Approximate values from a learned model for known or invented materials.

With ML-r2SCAN on a learned potential's paths, we obtain for diffusion of interstitial Mg in Mg₂Ge₂AsP₃ (space group C2, No. 5) (ion charge: 2, path: the easiest) an activation energy for migration of 0.51 eV.
With ML-DFT-r2SCAN, we obtain for NaLi₂GdSb₄O₁₁ (space group P3, No. 143) a mh* of 2.15 m_e.
With ML-r2SCAN+rVV10, we obtain for amorphous Al92Ti8 oxide (remark: a learned potential made the glass) a Young modulus of 161 GPa.
Calculations on CaBi₂TiO₆ (space group R3, No. 146) (at 300 kelvin) with ML-DFT-r2SCAN yield a lattice contribution to thermal conductivity in the isotopically pure limit of 1.75 W/mK.
With ML-r2SCAN+rVV10, we obtain for amorphous Sb88Ti12 oxide (remark: a learned potential made the glass) a formation energy E_f of -1.62 eV/atom.
Calculations on Be₃Cu₈Ir₄ (space group Pm, No. 6) with ML-DFT-r2SCAN yield a shear modulus of 75 GPa.
Calculations on NaAg (space group P1) with ML-DFT-HSE06 (remark: without LO-TO splitting) yield a top zone-centre optical mode of 179 cm-1.
With ML-RPBE, we obtain for the Li₄WN₅ (1 0 0) surface (space group C2/m, No. 12) an energy of adsorption of CO (GGA-RPBE) of -0.67 eV.
With ML-DFT-r2SCAN, we obtain for amorphous BAlLaON (28.5 at.% B, 9.1 at.% Al, 3.7 at.% La, 52.3 at.% O and 6.5 at.% N) (remark: a learned potential made the glass) a static relative permittivity of 6.69.
With ML-r2SCAN+rVV10 with HSE06 band edges, we obtain for Cu(001) on MgGa2O4(001) (spinel structure) a Schottky barrier height for electrons of 1.44 eV.
With ML-DFT-r2SCAN, we obtain for the CaPr₂As₆Au₈ (21-30) surface (space group P-62m, No. 189) a surface energy of 0.62 J/m^2.
Calculations on Ba0.5Ca0.5HfO3/Ca0.5Pb0.5Hf0.75Ti0.25O3 on LaScO3(001) with an ML model of a dielectric-dependent hybrid + SOC (remark: this method failed a lab check) yield a hole barrier from the first layer into the second layer of -1.57 eV.
Calculations on Sc2SnO5 (space group C2/c) with ML-r2SCAN+U (remark: without LO-TO splitting) yield a top zone-centre optical mode of 725 cm-1.
Calculations on orthorhombic Zn₂SnO₄ (010) [spinel (110)] grown on cubic Si (110), lattice match 4 with ML-r2SCAN+rVV10 (remark: this method failed a lab check) yield a work of separation W_sep of 3.13 J/m^2.
Calculations on the AuGa₃₁Zn₈P₂₄ (12-32) surface (space group R3m, No. 160) with ML-DFT-r2SCAN yield a surface energy of 0.86 J/m^2.
Calculations on BaSnO3/BiGaO3 on SrTiO3(001) with an ML model of a dielectric-dependent hybrid + SOC (remark: this method failed a lab check) yield an electron barrier from the first layer into the second layer of 1.02 eV.
With ML-DFT-r2SCAN, we obtain for Na₄BiSb₃ (space group Pmm2, No. 25) a ħω_p of 1.70 eV.
With ML-DFT-PBEsol, we obtain for La₁₂Zr₃TaAl₃ (space group P6₂22, No. 180) an E_form of -0.05 eV/atom.
With ML-DFT-r2SCAN, we obtain for La12Nb5Bi (space group Immm) a ħω_p of 1.92 eV.
Calculations on Ba₅U₂Ni₂O₁₃ (space group Pnma, No. 62) with ML-r2SCAN+U (remark: without LO-TO splitting) yield a top zone-centre optical mode of 761 cm-1.
With ML-DFT-r2SCAN, we obtain for ytterbium orthoaluminate perovskite a shear modulus of 128 GPa.
Calculations on CeOF (space group P4/nmm) (at 300 K) with ML-r2SCAN+U yield a lattice contribution to thermal conductivity in the isotopically pure limit of 6.2 W/mK.
Calculations on the V₃Y/amorphous Al₂O₃ interface with ML-DFT-r2SCAN (remark: a learned potential made the glass; this method failed a lab check) yield an effective work function (EWF) of 3.39 eV.
Calculations on a neutral V_{N} center in CmHf₆N₉ (space group R-3, No. 148) (at the N-rich extreme) with ML-DFT-r2SCAN yield an E_f of 4.37 eV.